Estimates, from a fitted model

Columns: ML-estimated bandgap [eV]; ML-estimated average volume per atom [Å³ per atom]; ML-estimated relative permittivity; ML-estimated shear modulus [gigapascals]; ML-estimated tensile modulus [GPa]
CsCeSi0.9W0.1S4 2.58, 27.5, 10, 15, 39
Mg2Ge0.1Si0.9 0.80, 21.4, 21, 48, 110
Cu2Ge3S6Te 1.75, 22.0, 11, 22, 55
TeCuBiS 0.37, 24.6, 39, 19, 48
BiLiSe3Zn 1.06, 23.9, 31, 19, 49
Nd2Hf1.1Ti0.9O7 3.59, 13.11, 33, 90, 230
Bi0.95Fe0.05BrO 2.34, 20.8, 40, 21, 52
InS0.25Se0.75 1.44, 27.1, 12, 16, 41
CsInO6Te2 3.90, 17.81, 12, 20, 51
CsPbBr1.84Cl1.16 2.54, 37.3, 24, 7.9, 21
Ag2Nb4Se4O19 3.03, 13.98, 29, 36, 90
CdDyNO 2.31, 14.29, 21, 65, 170
Ge0.72Te0.2Pb0.28Se0.8 0.71, 25.9, 53, 15, 39
ErH5K2 4.04, 16.30, 9, 17, 42
OSe2 (P6_3/mmc) 2.24, 21.8, 9, 11, 27
HoBi3S5.98Se0.02 0.96, 24.6, 57, 24, 59